crystal, symmetry, functional, mh* [m_e]
Ba3S6V, "P2_12_12, no. 18", ML-r²SCAN, 2.82
C6H8CdClO3Si, C2/c, ML-r²SCAN+rVV10, 5.6
Ba2H2S, C2/m, ML-r²SCAN+rVV10, 1.37
Mg(IO3)2·H2O, "P2_1/c, no. 14", ML-r²SCAN, 4.9